- Ba2TaVO6 [I4/mmm]: ML-r2SCAN+U shear modulus 104 GPa
- MgPt3Ca2 [P63/mmc]: ML-DFT (r2SCAN) shear modulus 43.5 GPa
- In₆Al₄Y₁₅Ge₃C₂ [P4mm, No. 99]: ML-DFT (r2SCAN) shear modulus 44.3 GPa
- Cs2PdSn [F-43m]: ML-r2SCAN+rVV10 shear modulus 5.3 GPa